Rough figures, taken from calculations and perturbed at random.

The approximate r²SCAN+rVV10 prediction for the separation work of a BaTe3(001)/Ba2ZnN2(001) stack is about 1.4 J m-2.
This section concerns interstitial Br at the Ge/Si(001) interface (0.84×10¹⁴ per cm²), whose E_seg (from bulk Ge) in approximate DFT-r2SCAN is 0.1 eV.
As for the Ir Σ19(331) GB with P_i at site 1, the energy of segregation per defect with approximate r²SCAN (VASP, on a learned potential's structure, coarse mesh) comes out at -2.42 eV.
For a Ta substitutional on Hf next to a S substitutional on O in monoclinic hafnium oxide (remark: a level of S_O–Ta_Hf may be missing), the trap level Et − Ev (0/-1) at the approximate DFT-r2SCAN level of theory is 3.96 eV.
